Surrogate-model predictions

## bixbyite In2O3, nearest-neighbor pair of interstitial Na and C on the O site
surrogate HSE06 results
pair binding energy at total charge +3: -0.56 eV

## InGaZnO4 [P2/m], nearest-neighbor pair of a La_In substitution and Fe on the Zn site, an ordered alloy
surrogate HSE06 results
binding energy at E_F = the conduction band's bottom: 0.12 eV